Learned estimates of DFT results for known or invented materials.

MgMnBi₆ in P6₃/mmc, no. 194 / ML-r2SCAN / intraband plasma frequency: 4.13 eV
Ba5AlIn4Rh3 in P4/mmm / ML-r2SCAN / intraband plasma frequency: 2.38 eV
Hf₇Mg₃Cr₃Ni₃Ag₆ in R3m, no. 160 / ML-r2SCAN / intraband plasma frequency: 2.30 eV
V₈Co in R3̄, no. 148 / ML-r2SCAN / intraband plasma frequency: 4.50 eV